Cl2F16O8Sr9 (#148); ML-r²SCAN+rVV10; formation energy: -3.1 eV per atom
P42/mnm IrO2(110) on I4/mmm Ba4Sb2O(001); ML-r²SCAN+rVV10 (remark: this method failed a lab check); ideal work of separation (W_sep): 2.0 J m⁻²